Machine-learning estimates, not calculations

| compound | space group | case | theory | E$_{b}$ for neutral pair from neutral constituents (positive if bound) [eV] |
|---|---|---|---|---|
| alpha-quartz SiO2 | P3221 | interstitial Na next to interstitial Si | estimated HSE06 | 3.08 |